Estimates, from a fitted model

The ML-estimated band gap of CdWSe4 is 2.98 eV at ambient temperature.

This thesis concerns cesium hexaiodozirconate (Cs2ZrI6), which has an ML-estimated energy gap of 2.20 eV.